Values estimated by a neural network (not calculations):

Within ML-r2SCAN+rVV10, H4 Hg1 O6 Te1 (space group Pna21, orthorhombic) is found to have a cohesive energy (E_coh) of 3.46 eV atom⁻¹.
Cu1 Li3 Mo2 O8 (space group C2/m, monoclinic) was studied in ML-r2SCAN, where its density equals 4.14 g cm⁻³.
Within ML-r2SCAN, Ga1 Mg3 Zn2 (space group P-3m1, trigonal) is found to have a DFT+SOC formation energy of -0.09 eV atom⁻¹.
Within ML-r2SCAN, Ag1 Ca3 Rh1 (space group Fmmm, orthorhombic) is found to have a reflectance at 550 nm of 55.5 %.
Ba2 O41 V12 Zr8 (space group Pmm2, orthorhombic) was studied in ML-r2SCAN+U, where its electron m* (∥ c) equals 7.5 m₀.
HfNbCAs (space group P-3m1) was studied in ML-r2SCAN, where its average interband dielectric loss factor ε″ over the 800–2500 nm band equals 39.4.
Within ML-r2SCAN, Al1 P4 Sc1 (space group C2/m, monoclinic) is found to have a real part of the dielectric constant at a wavelength of 633 nm of 13.6.
Within ML-r2SCAN+SOC, H6 N8 O5 Ru1 (space group P21/m, monoclinic) is found to have a spin-orbit-induced spin splitting in the conduction band of 0.0 meV.